These calculated values have been blurred a little, so none is exact.

The free energy change per solute atom on segregation from the bulk to grain boundaries for Pd alloyed with Mo (T = 500 K), according to approximate r2SCAN, is about -0.2 eV.
The predicted free energy change per solute atom on segregation from the bulk to grain boundaries for Pt in Co at 900 K, using approximate r2SCAN, is about -0.49 eV.
Checked the approximate r2SCAN free energy change per solute atom on segregation from the bulk to grain boundaries for Co alloyed with In (T = 800 K) and got about -0.9 eV.
In the approximate r2SCAN description of Ta alloyed with Ag (T = 400 K), the free energy change per solute atom on segregation from the bulk to grain boundaries is about -0.6 eV.
The approximate r2SCAN result for the free energy change per solute atom on segregation from the bulk to grain boundaries of Mo alloyed with Pd (T = 900 K) is about -1.12 eV.
Applied to Ru alloyed with Li (T = 700 K), approximate r2SCAN gives the free energy change per solute atom on segregation from the bulk to grain boundaries as -0.83 eV.
At the approximate r2SCAN level, the free energy change per solute atom on segregation from the bulk to grain boundaries for Sr in Ti at 850 K is about -0.62 eV.
